Estimates for ideal, clean interfaces

crystal; method; remark; work of separation [J/m²]
tetragonal TiGa3(112)/HfO2(010) (Pbca) stack; ML-estimated r2SCAN+rVV10; this method failed a lab check: work of separation; 1.9
F-43m CdS(110) on F-43m VFeSb(110); ML-estimated r2SCAN+rVV10; -; 1.9
interface between Cd(0001) and rutile-type IrO2(110); ML-estimated r2SCAN+rVV10; this method has passed no lab check, and failed one on pairs that react; 1.8
tetragonal TaAs(001)/fcc Pt(111) stack; ML-estimated r2SCAN+rVV10; -; 6.3
orthorhombic ZrGe2(021)/orthorhombic NiGe(101) stack; ML-estimated r2SCAN+rVV10; -; 2.3
Sr(001) on Y2SiO5(001) (X2 oxyorthosilicate structure); ML-estimated r2SCAN+rVV10; this method failed a lab check: a work of adhesion's change between two substrates; 1
TaN(11-20) (P-62m)/cubic TiRu(100) stack; ML-estimated r2SCAN+rVV10; -; 4.8
orthorhombic FeAl3Si2(001)/rhombohedral KLaS2(10-14) stack; ML-estimated r2SCAN+rVV10; this method failed a lab check: work of separation; 1.3
monoclinic Nb2Se3(10-1)/cubic Co2MnGa(110) stack; ML-estimated r2SCAN+rVV10; -; 1.4
cubic Laves phase ZrW2(111)/rhombohedral TlBiTe2(01-12) stack; ML-estimated r2SCAN+rVV10; this method failed a lab check: work of separation; 2.5
AlB2-type YSi2(10-11)/trigonal MgI2(0001) stack; ML-estimated r2SCAN+rVV10; this method failed a lab check: work of separation; 0.2
hexagonal Zn(0001)/hexagonal Sc2O2S(0001) stack; ML-estimated r2SCAN+rVV10; this method failed a lab check: work of separation; 0.4
orthorhombic MgB7(011)/cubic CsAu(110) stack; ML-estimated r2SCAN+rVV10; -; 1.2
P4/mmm FePt(100) on P42/mnm TiO2(100); ML-estimated r2SCAN+rVV10; this method failed a lab check: work of separation; 1.4
tetragonal PdHg(101)/hexagonal BaAgSb(10-10) stack; ML-estimated r2SCAN+rVV10; this method failed a lab check: work of separation; 1.1
trigonal TiTe2(0001)/fcc Pd(110) stack; ML-estimated r2SCAN+rVV10; -; 1.8
β-ThCl4(100)/rhombohedral Bi2Te3(0001) stack; ML-estimated r2SCAN+rVV10; -; 0.2
cubic SrPd2(100)/hexagonal MoS2(0001) stack; ML-estimated r2SCAN+rVV10; this method failed a lab check: work of separation; 1.3
Td-WTe2(001)/cubic NbO(110) stack; ML-estimated r2SCAN+rVV10; -; 0.7
cubic FeRh(110)/cubic Ti2C(110) stack; ML-estimated r2SCAN+rVV10; -; 3.8
tetragonal TaO2(100)/orthorhombic Ag3PS4(010) stack; ML-estimated r2SCAN+rVV10; this method failed a lab check: work of separation; 0.5
interface between Ba(110) and molybdenum disilicide-type MoSi2(110); ML-estimated r2SCAN+rVV10; this method has passed no lab check, and failed one on pairs that react; 1.9
interface between Hf(0001) and Co2Si-type Ni2Si(210); ML-estimated r2SCAN+rVV10; this method has passed no lab check, and failed one on pairs that react; 4.4
D88 Ti5Si3(0001)/tetragonal ZrO2(101) stack; ML-estimated r2SCAN+rVV10; this method failed a lab check: work of separation; 2
cubic Ba3SnO(100)/fcc Cu(100) stack; ML-estimated r2SCAN+rVV10; -; 1.7
NaCl-type HoS(100)/L12 ScRh3(111) stack; ML-estimated r2SCAN+rVV10; -; 2.5
cubic Ba2MgWO6(100)/PbFCl-type NdSF(001) stack; ML-estimated r2SCAN+rVV10; -; 1.2
cubic Fe4N(110)/B1 NaI(110) stack; ML-estimated r2SCAN+rVV10; this method failed a lab check: work of separation; 0.7
zinc-blende ZnTe(111)B/orthorhombic Ca2Ge(100) stack; ML-estimated r2SCAN+rVV10; -; 1.2
tetragonal Pr2O2Te(103)/cubic ZnSe2(110) stack; ML-estimated r2SCAN+rVV10; -; 1
monoclinic Co2Al9(001)/cubic SrPd2(100) stack; ML-estimated r2SCAN+rVV10; -; 3.4
Cmcm NiB(010) on Pm-3m KTaO3(110); ML-estimated r2SCAN+rVV10; this method failed a lab check: work of separation; 0.8